# ML estimates

We ran ML-r²SCAN+rVV10 on ML BiOCl in contact with Zr(0001) and found that its W_ad (unrelaxed) is 4.88 J m-2.